Machine-learning estimates, not calculations

Crystal  Functional  Remark  W_sep [J m-2]
zirconium diboride (0001) (P6/mmm)/NbAu2 (11-20) (P6/mmm) interface  estimated r2SCAN+rVV10  -  4.56
film of cerium (001) on vanadium monoboride (101) (CrB type)  estimated r2SCAN+rVV10  this method has passed no lab check, and failed one on pairs that react  3.46
tantalum nitride (10-11) (P-62m)/Hf5Si3 (10-10) (P6_3/mcm) interface  estimated r2SCAN+rVV10  -  3.81
Pm-3m ScPt3(111) on Pm-3m VIr3(111)  estimated r2SCAN+rVV10  -  5.18
P63/mmc Ta3AlC2(0001) on I4/mmm Pr2O2Te(103)  estimated r2SCAN+rVV10  this method failed a lab check: work of separation  1.94
Bi2OS2 (001) (P4/nmm)/RbLuSe2 (11-20) (R-3m) interface  estimated r2SCAN+rVV10  -  0.47
P4/mmm CuAu(001) on I-43m Ca4Al6O13(100)  estimated r2SCAN+rVV10  this method failed a lab check: work of separation  1.08
P63/mcm Zr5Si3(10-10) on Pca21 CoAsS(100)  estimated r2SCAN+rVV10  this method failed a lab check: work of separation  3
vanadium aluminum carbide (0001) (P6_3/mmc)/strontium nitride iodide (10-14) (R-3m) interface  estimated r2SCAN+rVV10  this method failed a lab check: work of separation  1.06
Ga(010) on LaAlO3(10−14) (rhombohedral perovskite structure)  estimated r2SCAN+rVV10  this method failed a lab check: a work of adhesion's change between two substrates  1.11
R-3m BaGeF6(01-12) on P4mm BaTiO3(110)  estimated r2SCAN+rVV10  -  0.85
P-6m2 LiPd(10-11) on Fm-3m TaC(100)  estimated r2SCAN+rVV10  -  1.98
R-3m GaGeTe(0001) on F-43m CdS(111)A  estimated r2SCAN+rVV10  -  0.31
titanium (10-11) (P6_3/mmc)/yttrium oxide (110) (Ia-3) interface  estimated r2SCAN+rVV10  this method failed a lab check: work of separation  2.36
Pnma SrNbO3(010) on Fm-3m Pb(111)  estimated r2SCAN+rVV10  -  0.99
LaRu2 (111) (Fd-3m)/titanium disilicide (010) (Fddd) interface  estimated r2SCAN+rVV10  -  3.49